Estimates for ideal, clean interfaces

Task: estimate the ML-predicted r²SCAN+rVV10 result for Fm-3m TbAs(100) on P63/mmc Be(0001).
Answer: work of separation 1.41 J/m²

Task: estimate the ML-predicted r²SCAN+rVV10 result for NdCd(100) deposited on WC(10-11).
Answer: work of separation 3.55 J/m²

Q: What does ML-predicted r²SCAN+rVV10 give for MnPt(001) deposited on cubic ZnS(100) (remark: this method failed a lab check: work of separation)?
A: The work of separation is 1.95 J/m².

Q: What does ML-predicted r²SCAN+rVV10 give for Hf₅Ge₃(10-11) deposited on ZnCr₂O₄(110) (remark: this method failed a lab check: work of separation)?
A: The work of separation is 3.11 J/m².